Machine-learning estimates, not calculations

ML-estimated r²SCAN+rVV10 gives Pm-3m NdZn(110) on F-43m AlSb(110) (remark: this method failed a lab check: work of separation) a work of separation per unit area of 1.68 J m⁻².
ML-estimated r²SCAN+rVV10 gives ScAs(100) (Fm-3m)/CuAlTe2(103) (I-42d) (remark: this method failed a lab check: work of separation) a work of separation per unit area of 0.43 J m⁻².
ML-estimated r²SCAN+rVV10 gives WC(10-10) (P-6m2)/Al4CO4(010) (Cmc21) (remark: this method failed a lab check: work of separation) a work of separation per unit area of 1.48 J m⁻².
ML-estimated r²SCAN+rVV10 predicts that CuSbS2(001) (Pnma)/ZnS(10-10) (P63mc) has a work of separation per unit area of 0.6 J m⁻².
ML-estimated r²SCAN+rVV10 gives Fd-3m YPt2(100) on Pm-3m PbTiO3(100) (remark: this method failed a lab check: work of separation) a work of separation per unit area of 3.02 J m⁻².
ML-estimated r²SCAN+rVV10 predicts that P-3m1 Co2AlSi2(11-20) on Im-3m Ta(110) has a work of separation per unit area of 4.77 J m⁻².
ML-estimated r²SCAN+rVV10 gives NbAs(001) (I41md)/CoPt(001) (P4/mmm) a work of separation per unit area of 4.57 J m⁻².
ML-estimated r²SCAN+rVV10 predicts that Pm-3n V3Sb(110) on Fm-3m PrH2(110) has a work of separation per unit area of 2.69 J m⁻².
ML-estimated r²SCAN+rVV10 predicts that P213 ZrOS(100) on F-43m GaAs(100) has a work of separation per unit area of 2.17 J m⁻².
ML-estimated r²SCAN+rVV10 predicts that ZrSi2(010) (Cmcm)/GeSe(100) (Pnma) (remark: this method failed a lab check: work of separation) has a work of separation per unit area of 1.94 J m⁻².
ML-estimated r²SCAN+rVV10 gives Nb3Si2(110) (P4/mbm)/TiH2(101) (I4/mmm) a work of separation per unit area of 2.79 J m⁻².
ML-estimated r²SCAN+rVV10 gives AuSn(0001) (P63/mmc)/Ru7B3(0001) (P63mc) a work of separation per unit area of 3.36 J m⁻².